Properties predicted by machine learning for known or invented materials

ML-HSE06 predicts that Li4Ag6P15H5O45 [P-1] has an estimated band gap of 4.46 eV.
ML-HSE06 predicts that monoclinic Cs1 K1 S2 Se1 Ti1 [C2/m] has an estimated band gap of 2.31 eV.
ML-HSE06 gives monoclinic B2 H1 Mn1 O3 [P2$_1$/c] an estimated band gap of 3.56 eV.
ML-HSE06 gives orthorhombic Br10 Cs2 Li2 Pb1 Sn1 [Cmmm] an estimated band gap of 2.38 eV.
ML-HSE06 gives cubic Co4 Pd1 Se8 [F$\bar{4}$3m] an estimated band gap of 0.00 eV.
ML-GW (G₀W₀@r2SCAN) predicts that triclinic B3 Ga3 O11 Sr2 [P$\bar{1}$] has an estimated band gap of 7.01 eV.
ML-HSE06 gives monoclinic Al2 Ca1 O6 Si1 [C2] an estimated band gap of 6.70 eV.
ML-HSE06 gives monoclinic Ba1 Cu1 S5 Sr1 Ti1 [Cm] an estimated band gap of 0.00 eV.
ML-HSE06 predicts that tetragonal Au1 K3 Te2 [P4$_1$2$_1$2] has an estimated band gap of 2.82 eV.
ML-DD-r2SCANH with spin-orbit coupling gives rhombohedral O7 Pd2 Sc2 [R3m] an estimated band gap of 2.45 eV.
ML-DD-r2SCANH with spin-orbit coupling predicts that orthorhombic Al1 Cd2 Cs1 Te4 [C222$_1$] has an estimated band gap of 2.52 eV.
ML-HSE06 predicts that Zr3Pt4Sb4 [Pc] has an estimated band gap of 1.08 eV.
ML-HSE06 gives orthorhombic Ge2 O6 Ti1 [Pnnm] an estimated band gap of 3.41 eV.
ML-HSE06 predicts that triclinic H17 N5 Sn14 [P$\bar{1}$] has an estimated band gap of 1.21 eV.
ML-HSE06 gives triclinic Bi1 Nb1 Ni1 O5 [P$\bar{1}$] an estimated band gap of 3.94 eV.
ML-HSE06 predicts that triclinic Ba1 Cu1 H1 O4 P1 [P1] has an estimated band gap of 3.85 eV.